These calculated values have been blurred a little, so none is exact

crystal	symmetry	system	functional	remark	result
baddeleyite-type hafnium dioxide	-	Y–H complex (Y_Hf–H_i)	approximate HSE06	-	binding energy (positive if they attract) (Fermi level at mid-gap) 0.9 eV
monoclinic ZrO2	P21/c	N on O's site next to Si on Zr's site	approximate HSE06	-	binding energy (positive if they attract) (N_O(-1) + Si_Zr(0) → N_O–Si_Zr(-1)) 0.39 eV
4H-SiC	P63mc	vacancy of C next to a vacancy of Si	approximate HSE06	v_Si can rearrange into a lower defect	binding energy (positive if they attract) (v_C(+2) + v_Si(-1) → v_C–v_Si(+1)) 3.48 eV
HfZrO4	Pc	Ga on Hf's site next to La on Hf's site, an ordered alloy	approximate HSE06	the host may rearrange around Ga_Hf–La_Hf(0)	binding energy (positive if they attract) (Ga_Hf(0) + La_Hf(0) → Ga_Hf–La_Hf(0)) 1.95 eV